Estimates, from a fitted model

ML-estimated energy gap [eV]:
NbTl$_3$S$_4$: 2.19
RbBaF$_3$ (Pm$\bar{3}$m): 9.86
Sr$_3$Bi$_{1.06}$N$_{0.97}$O$_{0.025}$As$_{0.025}$: 0.86
Cu$_2$SnGePtSe$_5$: 0.85
Pr$_3$MoCl$_3$O$_6$: 3.05
LiCo$_3$O$_5$: 1.43
Hg3Zr2S7 (P42/mnm): 1.71
K$_{0.6}$Li$_{2.4}$N: 1.76
RbNa$_2$As: 0.78
V$_2$Se$_9$Te$_2$: 0.67
Mn2Al6Cd3Se2O18: 3.98
Ge0.04Te0.96Pb0.98S0.02: 0.32
Na$_3$LuFeSb$_{15}$O$_{27}$: 2.20
GeBiTe$_3$: 0.15
Na$_{2.49}$YAg$_{0.51}$Cl$_6$: 4.87
Ag2GeSe1.7S1.3: 1.50